These calculated values have been blurred a little, so none is exact.

The approximate r2SCAN functional places the partitioning energy (bulk In0.5Ga0.5As minus bulk InP) for substitutional Zn on the Ga or In site at the In0.5Ga0.5As/InP(001) heterointerface (1.43×10¹⁴ per cm²) at about -0.25 eV.
The value we adopt for the approximate r2SCAN site energy inside Si0.5Ge0.5 with respect to that inside Si of substitutional Sb on Ge or Si sites at the Si0.5Ge0.5/Si(111) interface (1.95×10¹⁴ per cm²) (remark: the alloy is an ordered stand-in) is 0.07 eV.
With exchange and correlation described by approximate r2SCAN, the partitioning energy (bulk Ge minus bulk Si) for the Cl interstitial at the interface between Ge and the Si(110) substrate (1.59×10¹⁴ per cm²) (remark: another sort of site lies lower) is -0.18 eV.
In the approximate HSE06 description of bismuth occupying Ge or Si lattice sites at the interface of germanium on (111)-oriented silicon (1.95×10¹⁴ per cm²), the partitioning energy (bulk Ge minus bulk Si) is 0.12 eV.
With exchange and correlation described by approximate r2SCAN, the partitioning energy (bulk In0.5Al0.5As minus bulk In0.5Ga0.5As) for substitutional N on the As site at the In0.5Al0.5As/In0.5Ga0.5As(001) interface (1.44×10¹⁴ per cm²) is about -0.54 eV.
In approximate HSE06, the energy of transfer from bulk Si0.75Ge0.25 to bulk silicon associated with antimony occupying germanium or silicon sites at the interface of silicon grown on (001)-oriented Si0.75Ge0.25 (1.66×10¹⁴ per cm²) (remark: the alloy is an ordered stand-in) is -0.15 eV.
The predicted partitioning energy (bulk In0.25Ga0.75N minus bulk GaN) for substitutional Cd on the Ga or In site at the In0.25Ga0.75N/GaN(0001) heterointerface (2.85×10¹⁴ per cm²) (remark: a nearly equal site gives another shift), using approximate r2SCAN, is -0.30 eV.
The approximate r2SCAN prediction for the energy of transfer from bulk Si0.75Ge0.25 to bulk silicon of arsenic occupying germanium or silicon sites at the interface of silicon grown on (001)-oriented Si0.75Ge0.25 (1.66×10¹⁴ per cm²) (remark: the alloy is an ordered stand-in) is 0.0 eV.
Method: approximate HSE06; property: site energy inside Si0.75Ge0.25 with respect to that inside Si; structure: substitutional Tl on Ge or Si sites at the Si0.75Ge0.25/Si(001) interface (1.69×10¹⁴ per cm²) (remark: the alloy is an ordered stand-in); value: -0.22 eV.
Our approximate HSE06 estimate of the site energy inside GaAs with respect to that inside Ge for F as an interstitial at the interface of GaAs on Ge(110) (1.46×10¹⁴ per cm²) is about -0.1 eV.
Going by approximate r2SCAN, the partitioning energy (bulk In0.5Al0.5P minus bulk In0.5Ga0.5P) for H as an interstitial at the interface of In0.5Al0.5P on In0.5Ga0.5P(001) (1.55×10¹⁴ per cm²) should be 0.1 eV.
Approximate HSE06 predicts the partitioning energy (bulk Al0.25Ga0.75N minus bulk GaN) for substitutional Zn on the Al or Ga site at the Al0.25Ga0.75N/GaN(0001) heterointerface (2.85×10¹⁴ per cm²) to be about 0.10 eV.
The approximate r2SCAN functional places the site energy inside Si0.5Ge0.5 with respect to that inside Si for Tl in place of Ge or Si at the interface of Si0.5Ge0.5 on Si(110) (1.19×10¹⁴ per cm²) (remark: the alloy is an ordered stand-in) at -0.2 eV.
For Bi in place of As or P at the interface of In0.5Ga0.5As on InP(001) (1.43×10¹⁴ per cm²), approximate HSE06 gives the partitioning energy (bulk In0.5Ga0.5As minus bulk InP) as about 0.02 eV.
Approximate r2SCAN | substitutional Mg on Ge or Si sites at the Si0.5Ge0.5/Si(001) interface (1.69×10¹⁴ per cm²) (remark: the alloy is an ordered stand-in) | site energy inside Si0.5Ge0.5 with respect to that inside Si | -0.48 eV
